According to ML-r²SCAN+rVV10, amorphous Hf70Y22Si8 oxynitride with 8% N (remark: a learned potential made the glass) has an E_form of -3.5 eV/atom.
At the ML-r²SCAN+rVV10 level, amorphous S56Ta17Zr17La10 oxide (remark: a learned potential made the glass) shows an E_form of -2.5 eV/atom.
At the ML-r²SCAN+rVV10 level, a-Ge46S27Te27 (remark: a learned potential made the glass) shows an E_form of -0.1 eV/atom.
According to ML-r²SCAN+rVV10, a-ZnO-HfO2-ZrO2 (molar ratio 45:29:26) (remark: a learned potential made the glass) has an E_form of -2.9 eV/atom.